# A fitted model's guesses for real and hypothetical materials (not simulated directly)

According to ML-HSE06, amorphous Ge34As24S42 (remark: a learned potential made the glass) has an estimated E_gap (excl. tail states) of 2.05 eV. At the ML-r²SCAN level, Si0.84Li0.16O1.76 glass (remark: a learned potential made the glass) shows a zero-frequency dielectric constant of 4.54. According to ML-r²SCAN, a stack with a mixed oxide of germanium (50%) and uranium (50%) between amorphous SiO2 and amorphous HfO2 (remark: a learned potential made the glass; this method failed a lab check; the HfO2 is largely crystalline) has a ΔV_T of -0.202 V. At the ML-r²SCAN level, rhombohedral AcLaAg2O4 (R-3m, #166) shows an effective mass of a hole (m*_h) of 2.37 m_e. At the ML-HSE06+SOC level, the junction between Ge and Ge0.53125Si0.46875 on a (001) GaAs substrate (remark: this method failed a lab check) shows an E_c(Si0.46875Ge0.53125) - E_c(Ge) of -0.24 eV. At the ML-HSE06 level, a (001)-oriented surface of orthorhombic molybdenum oxytrifluoride (MoOF3) (P212121, #19) (from the bulk band edges) shows an E_vac − E_VBM of 8.46 eV. According to ML-HSE06+SOC, the junction between In0.375Ga0.625As0.8125Sb0.1875 and In0.125Al0.5Ga0.375As0.25Sb0.75 on a (110) InP substrate (remark: this method failed a lab check) has an E_c(In0.125Al0.5Ga0.375As0.25Sb0.75) - E_c(In0.375Ga0.625As0.8125Sb0.1875) of 0.76 eV. At the ML model of a learned potential level, amorphous Al52Sc26Ta16Si6 oxide shows a mass density of 4.21 g/cm^3.